Estimates, from a fitted model

Columns: ML-estimated θ_D [K]; ML-estimated bulk modulus [gigapascals]; ML-estimated melting point [K]; ML-estimated volume per atom V₀ [Å³]; ML-estimated formation enthalpy [eV per atom]
Nb3Rh0.87Au0.13 | 363 221 1998 16.92 -0.26
P21/c Zn2Se6F2 | 218 33.1 726 21.9 -0.77
K2Pt3S4 | 143 26.0 1163 23.6 -0.76
Sc8Si41 | 572 99 1192 17.85 -0.21
Dy(GePd)2 | 271 122 1647 17.92 -0.82
Sr2Mn2BeAs2O2 | 289 66 1602 17.29 -1.70
Al4LaRhSn2 | 319 87 1447 20.9 -0.63
P4/nmm MgSbN | 309 62 1188 18.23 -0.39